These calculated values have been blurred a little, so none is exact

| Formula | Symmetry | Case | Theory | Remark | Result |
|---|---|---|---|---|---|
| m-ZrO₂ | - | pair made of a F interstitial and a N-for-O substitution (Fᵢ–N_O) | approximate DFT-HSE06 | N_O–F_i(+4) can rearrange into a lower defect; the host may rearrange around N_O–F_i(+4); N_O–F_i can rearrange into a lower defect; the host may rearrange around F_i(0); F_i can rearrange into a lower defect | binding energy (positive if they attract) (N_O(+4) + F_i(0) → N_O–F_i(+4)) 1.69 eV |
| 4H-SiC | P6₃mc, hexagonal | pair made of interstitial C and a S-for-C substitution (Cᵢ–S_C) | approximate DFT-HSE06 | S_C–C_i(+2) is lower with its parts further apart | binding energy (positive if they attract) (S_C(+2) + C_i(0) → S_C–C_i(+2)) -0.39 eV |
| diamond cubic Si | Fd-3m | Ge on Si's site next to Te on Si's site | approximate DFT-HSE06 | - | binding energy (positive if they attract) (between neutral defects) 0.11 eV |
| monoclinic HfO2 | P21/c | S on O's site next to interstitial O | approximate DFT-HSE06 | - | binding energy (positive if they attract) (S_O(0) + O_i(-2) → S_O–O_i(-2)) 0.66 eV |
| bixbyite In2O3 | Ia-3 | Mg on In's site next to Sn on In's site | approximate DFT-HSE06 | - | binding energy (positive if they attract) (Fermi level at the conduction band's bottom) 0.47 eV |
| wurtzite GaN | P6₃mc, hexagonal | pair made of a Zn-for-Ga substitution and an As-for-N substitution (Zn_Ga–As_N) | approximate DFT-HSE06 | As_N–Zn_Ga can rearrange into a lower defect | binding energy (positive if they attract) (Fermi level at the conduction band's bottom) 0.15 eV |
| diamond-cubic Ge | - | pair made of Sb at a substitutional site and N at a substitutional site (Sb_Ge–N_Ge) | approximate DFT-HSE06 | - | binding energy (positive if they attract) (N_Ge(-1) + Sb_Ge(+1) → N_Ge–Sb_Ge(0)) 1.36 eV |
| α-SnO | P4/nmm | Ga on Sn's site next to Y on Sn's site | approximate DFT-HSE06 | - | binding energy (positive if they attract) (between neutral defects) 0.63 eV |
| tetragonal SrTiO₃ | I4/mcm, tetragonal | pair made of a Sc-for-Ti substitution and an Al-for-Ti substitution (Sc_Ti–Al_Ti) | approximate DFT-HSE06 | sensitive to the host's soft mode; the perfect host can distort, which the reference lacks | binding energy (positive if they attract) (Al_Ti(-1) + Sc_Ti(-1) → Al_Ti–Sc_Ti(-2)) -0.19 eV |
| zircon (ZrSiO₄) | - | pair made of a N-for-O substitution and a N-for-O substitution (N_O–N_O) | approximate DFT-HSE06 | - | binding energy (positive if they attract) (N_O(0) + N_O(+1) → N_O–N_O(+1)) 2.35 eV |
| sinoite (Si₂N₂O) | - | pair made of a B-for-Si substitution and a B-for-Si substitution (B_Si–B_Si) | approximate DFT-HSE06 | - | binding energy (positive if they attract) (B_Si(-1) + B_Si(-1) → B_Si–B_Si(-2)) -1.11 eV |
| wurtzite AlN | - | pair made of interstitial N and an Y-for-Al substitution (Nᵢ–Y_Al) | approximate DFT-HSE06 | - | binding energy (positive if they attract) (Y_Al(0) + N_i(-3) → Y_Al–N_i(-3)) 1.2 eV |
| alpha-quartz SiO2 | P3221 | N on O's site next to a vacancy of O | approximate DFT-HSE06 | - | binding energy (positive if they attract) (Fermi level at the conduction band's bottom) 0.08 eV |
| beta-Ga₂O₃ | C2/m, monoclinic | pair made of a S-for-O substitution and a Ge-for-Ga substitution (S_O–Ge_Ga) | approximate DFT-HSE06 | Ge_Ga–S_O(+5) may not be converged; the host may rearrange around Ge_Ga–S_O(+5); S_O(+4) may not be converged; the host may rearrange around S_O(+4) | binding energy (positive if they attract) (Ge_Ga(+1) + S_O(+4) → Ge_Ga–S_O(+5)) -1.51 eV |
| monoclinic InGaZnO₄ | P2/m, monoclinic | pair made of a Zn vacancy and a Li-for-Zn substitution (V_Zn–Li_Zn), alloy with ordered site occupancy | approximate DFT-HSE06 | the host may rearrange around Li_Zn–v_Zn(0); the host may rearrange around v_Zn(+1); a lower state of v_Zn(+1) may be missing | binding energy (positive if they attract) (Li_Zn(-1) + v_Zn(+1) → Li_Zn–v_Zn(0)) 0.52 eV |
| zinc-blende GaAs | F-43m | N on As's site next to Te on As's site | approximate DFT-HSE06 | - | binding energy (positive if they attract) (N_As(0) + Te_As(+1) → N_As–Te_As(+1)) -0.17 eV |
| β-Si₃N₄ | P6₃/m, hexagonal | pair made of a N vacancy and a Si-on-N antisite (V_N–Si_N) | approximate DFT-HSE06 | - | binding energy (positive if they attract) (Si_N(+1) + v_N(+1) → Si_N–v_N(+2)) -0.04 eV |